A fitted model's guesses.

## Pd5Zn2Pt (Fmmm)
ML-r2SCAN results
real dielectric function ε1(633 nm): -9.9

## Sc2AgSi (No. 123)
ML-r2SCAN results
real dielectric function ε1(633 nm): 0.2

## BaNiAs2 (No. 63)
ML-r2SCAN results
real dielectric function ε1(633 nm): -0.3

## Co2GeP (No. 14)
ML-r2SCAN results
real dielectric function ε1(633 nm): 9.3